# Neural-network predictions for possibly hypothetical materials (not first-principles results)

[ML-r²SCAN] (110) BeB₂O₄ surface (Pmn2₁): specific surface energy = 1.13 J m⁻²